Calculated results with some random noise added

Calculations on F in place of one O atom paired with substitutional N on the O sublattice in monoclinic HfO2 with approximate HSE06 (remark: at or just beyond a band edge in HSE06) yield a (-1/-2) level measured from the valence band maximum of 5.63 eV.